Machine-learning estimates, not calculations

When Sn(C) diffusing via V(C) carrying total charge +1 in 3C-SiC is calculated with estimated r2SCAN, the kinetic barrier to long-range diffusion is 6.96 eV.
When vacancy-mediated Br diffusion in HfO2 (space group Pca21) (polar orthorhombic, on O's site, paired with a vacancy of O, charge +3) is calculated with ML-r2SCAN, the diffusion barrier is 1.72 eV.
We ran ML-predicted r2SCAN on interstitial Sb, q = -1 in tetragonal ZrO2 and found that its activation energy for migration is 1.02 eV.
When In migration by the interstitial mechanism in CdTe (space group F-43m) (zinc-blende, charge +3) is calculated with surrogate HSE06, the migration enthalpy is 1.08 eV.